Machine-learning estimates, not calculations

According to ML-r2SCAN+rVV10, fcc Rh (111) on top of β-Ta₂N (0001) has a work of separation per unit area of 6.39 J m-2.

At the ML-r2SCAN+rVV10 level, MAX-phase V₂GaC (0001) on top of hexagonal WC (101̄1) shows a work of separation per unit area of 5.16 J m-2.

According to ML-r2SCAN+rVV10, P63/mmc Ti2GaN(0001) on P63/mmc Ru2B3(10-11) has a work of separation per unit area of 6.01 J m-2.

At the ML-r2SCAN+rVV10 level, hexagonal Pd₂Si (101̄0) on top of bcc V (110) shows a work of separation per unit area of 4.26 J m-2.